Estimates for ideal, clean interfaces

[ML-predicted r2SCAN+rVV10] P4/mmm FePt(101) on Pm-3n V3Sn(111): interfacial work of separation = 4.16 J m-2
[ML-predicted r2SCAN+rVV10] FeCo(110) on LaRh₂(100): interfacial work of separation = 3.25 J m-2
[ML-predicted r2SCAN+rVV10] Au(110) on TbNiSb(100) (remark: this method failed a lab check: work of separation): interfacial work of separation = 2.26 J m-2
[ML-predicted r2SCAN+rVV10] P42/mnm V8N(110) on P63/mmc AgCoO2(10-10) (remark: this method failed a lab check: work of separation): interfacial work of separation = 4.13 J m-2
[ML-predicted r2SCAN+rVV10] RuB₂(001) on Pt(110): interfacial work of separation = 3.91 J m-2
[ML-predicted r2SCAN+rVV10] BiNbO₄(100) on MgBe₂N₂(0001): interfacial work of separation = 1.11 J m-2
[ML-predicted r2SCAN+rVV10] V₂AlC(0001) on KLaS₂(0001) (remark: this method failed a lab check: work of separation): interfacial work of separation = 0.44 J m-2
[ML-predicted r2SCAN+rVV10] Pm-3m CoAl(111) on C2/m Gd3BiO3(20-1) (remark: this method failed a lab check: work of separation): interfacial work of separation = 2.86 J m-2
[ML-predicted r2SCAN+rVV10] LiTa₃O₈(110) on Ca₂Si(001): interfacial work of separation = 1.55 J m-2
[ML-predicted r2SCAN+rVV10] R-3c Ti2O3(11-20) on P21/c ZrO2(110) (remark: this method failed a lab check: work of separation): interfacial work of separation = 1.66 J m-2
[ML-predicted r2SCAN+rVV10] I-42m Cu2CdSnS4(103) on I-42m Ag2ZnSnS4(103): interfacial work of separation = 1.02 J m-2
[ML-predicted r2SCAN+rVV10] P-43m Cu3TaSe4(110) on Fm-3m NaCl(100): interfacial work of separation = 0.36 J m-2
[ML-predicted r2SCAN+rVV10] Pm-3m LaZn(110) on Fm-3m Pt(111): interfacial work of separation = 4.19 J m-2
[ML-predicted r2SCAN+rVV10] I-42d ZnSiAs2(110) on Fm-3m RbCl(100): interfacial work of separation = 0.2 J m-2
[ML-predicted r2SCAN+rVV10] NbAs(101) on BeO(112̄0) (remark: this method failed a lab check: work of separation): interfacial work of separation = 0.54 J m-2
[ML-predicted r2SCAN+rVV10] PtIn₂(110) on TaNi₃(010): interfacial work of separation = 3.39 J m-2
[ML-predicted r2SCAN+rVV10] TaMoN(001) on Ca(100): interfacial work of separation = 1.36 J m-2
[ML-predicted r2SCAN+rVV10] P-3m1 Sb2Te(0001) on P-62m CaAgAs(10-10) (remark: this method failed a lab check: work of separation): interfacial work of separation = 0.86 J m-2
[ML-predicted r2SCAN+rVV10] Ni₂Si(100) on Ti₂AlN(0001): interfacial work of separation = 4.91 J m-2
[ML-predicted r2SCAN+rVV10] CdCl₂(0001) on RbHoS₂(0001): interfacial work of separation = 0.17 J m-2
[ML-predicted r2SCAN+rVV10] Co₂MnGa(100) on InGaN₂(100) [wurtzite (11-20)] (remark: this method failed a lab check: work of separation): interfacial work of separation = 3.08 J m-2
[ML-predicted r2SCAN+rVV10] PrH₂(111) on TaSe₃(001): interfacial work of separation = 1.51 J m-2
[ML-predicted r2SCAN+rVV10] AgMg(110) in contact with CuAl2-structured Ta₂Si(112) (remark: this method has passed no lab check, and failed one on pairs that react): interfacial work of separation = 2.34 J m-2
[ML-predicted r2SCAN+rVV10] Rh(001) in contact with C40-structured TaSi₂(101̄1) (remark: this method has passed no lab check, and failed one on pairs that react): interfacial work of separation = 5.09 J m-2